1. a-Ba0.66Y0.34O1.17: ML-r2SCAN meta-GGA (remark: a learned potential made the glass) ε(0) 17.3
2. ZnBr2O6 in Fdd2: ML-r2SCAN meta-GGA m_h* 6.4 m0
3. tetragonal Ga2AsP(100) [zincblende (110)]/cubic SiGe(110), coincidence cell 2: ML-r2SCAN+rVV10 (remark: this method failed a lab check) ideal work of separation 2.48 J m⁻²
4. diphosphorus trisulfide in Pnma, S vacancy (V(S)) diffusion, ion charge: -2, path: the easiest: ML-r2SCAN+rVV10 on a learned potential's paths migration energy 0.71 eV
5. lead telluride in Fm-3m, Ta incorporated on the Pb sublattice: ML-HSE06 hybrid DFT (remark: further charges may be stable) (+/0) CTL above the VBM 0.93 eV
6. a-Si0.14As0.12Sb0.13Se0.43S0.18: ML-r2SCAN+D3 (remark: a learned potential made the glass) per-atom formation energy -0.28 eV/atom
7. a-Al0.58Zr0.31Si0.11O1.71: ML-r2SCAN+rVV10 (remark: a learned potential made the glass) Young's modulus (Y) 136 GPa
8. CrV2S6 in P6_522: ML-HSE06 hybrid DFT estimated energy band gap 0.11 eV
9. Ca3GeO4Br2 in P-1: ML-r2SCAN meta-GGA low-frequency dielectric constant 10.0
10. Cs3Fe2P3O12 in C2/c: ML-r2SCAN+U m_h* 17.3 m0
11. GaAsP (62.5% P)/Al0.3125Ga0.6875As0.75P0.25 interface, (001) orientation, at the in-plane lattice constant of GaAs: ML-HSE06 + spin-orbit coupling (remark: this method failed a lab check) valence band offset E_v(GaAs0.375P0.625) − E_v(Al0.3125Ga0.6875As0.75P0.25) 0.09 eV
12. Zn3Fe4C2O14 in Pca21, neutral O vacancy, O-rich: ML-r2SCAN+U ΔE_f 0.57 eV